Formula; Symmetry; Theory; Result
LiSrAcCl6; P-31c, No. 163; ML-r²SCAN+rVV10 shifted to the HSE06 gap; n(0) 1.68
In9Sn2AsN3; I4/mmm; ML-r²SCAN; L* 80.7